Compound & Symmetry & Method & Sunlight absorbed by an opaque piece [%] \\
\hline
monoclinic Sc$_3$Hf$_2$NbN$_6$ & #12 & ML-r2SCAN & 33 \\
tetragonal Ca$_2$Ni$_3$PdP$_4$ & #115 & ML-r2SCAN & 42 \\
tetragonal YAu$_2$ZnAl & #119 & ML-r2SCAN & 31 \\
rhombohedral CaMn$_3$O$_8$ & #166 & ML-r²SCAN+rVV10 & 79 \\
Mn2V2Ni4Ag2Pd3 & F-43m & ML-r2SCAN & 37 \\
orthorhombic TmRuAl & #62 & ML-r2SCAN & 39 \\
orthorhombic SrSc$_2$Zn$_5$Pd$_3$Pt & #35 & ML-r2SCAN & 36 \\
orthorhombic PuAsTe & #62 & ML-r2SCAN & 56 \\
trigonal Rh$_2$PtSb$_6$ & #162 & ML-r²SCAN+rVV10 & 44 \\
Mg4Zn7NiAg5Pt & F-43m & ML-r2SCAN & 22 \\
Ni2CdAl & P4/mmm & ML-r2SCAN & 38 \\
tetragonal MnCu$_4$AgIr$_3$ & #139 & ML-r2SCAN & 33 \\
orthorhombic La$_8$MgTi$_2$ & #71 & ML-r2SCAN & 31 \\
trigonal ScNb$_2$O$_2$ & #157 & ML-r2SCAN & 48 \\
orthorhombic HfCo$_6$Zn$_5$ & #65 & ML-r2SCAN & 43 \\
CrNi2Pt & P4/mmm & ML-r2SCAN & 34 \\
CsCl-type HfRh & - & ML-r2SCAN & 37 \\
tetragonal Lu$_3$Mg$_4$P$_6$Os$_3$ & #123 & ML-r2SCAN & 54 \\
tetragonal Zn$_2$Ge$_8$As$_3$Ir$_6$Pd$_4$Ru & #107 & ML-r2SCAN & 49 \\
PtGaSi2 & I4/mmm & ML-r2SCAN & 42 \\
monoclinic La$_2$AuPb & #11 & ML-r2SCAN & 50 \\
Zr4TaTi3Bi4 & R3m & ML-r2SCAN & 46 \\
tetragonal CuRhZnGa$_2$ & #119 & ML-r2SCAN & 38 \\
CaFe2Mg9 & P6/mmm & ML-r2SCAN & 33 \\